A fitted model's guesses for real and hypothetical materials (not calculations)

At the ML-DFT-r2SCAN level, the (032) surface plane of BaNi3Se4 in Pc, monoclinic shows a vacuum work function of 4.54 eV.
At the ML-DFT-r2SCAN level, the (21-30) surface of TaGe2 in P6/mmm shows a vacuum work function of 4.34 eV.
According to ML-DFT-r2SCAN, the (001) surface plane of AgMg4Pd2ScO8 in Pmmm, orthorhombic has a vacuum work function of 4.14 eV.
At the ML-DFT-PBEsol level, the (01-18) surface plane of NbB2 in R-3m, rhombohedral shows a vacuum work function of 4.16 eV.
According to ML-DFT-r2SCAN, the (01-1) surface plane of Au7Ga5 in P-1, triclinic has a vacuum work function of 4.60 eV.
According to ML-DFT-r2SCAN, the (10-11) surface of Cs3KMg2F9 in P-3m1 has a vacuum work function of 6.04 eV.
At the ML-DFT-r2SCAN level, the (001) surface plane of LaSnCu in P4/nmm, tetragonal shows a vacuum work function of 2.47 eV.
At the ML-DFT-r2SCAN level, the (100) surface plane of BaIr4Ge12 in Im-3, cubic shows a vacuum work function of 4.10 eV.
At the ML-DFT-PBEsol level, the (001) surface plane of Ta2Tc2C3 in C2/m, monoclinic shows a vacuum work function of 4.41 eV.
According to ML-DFT-r2SCAN, the (010) surface plane of CuNiS2 in Cmc21, orthorhombic has a vacuum work function of 5.74 eV.
According to ML-DFT-r2SCAN, the (310) surface plane of Fe4Co in Pm-3m, cubic has a vacuum work function of 4.08 eV.
At the ML-DFT-r2SCAN level, the (110) surface plane of ScIrBi in F-43m, cubic shows a vacuum work function of 4.00 eV.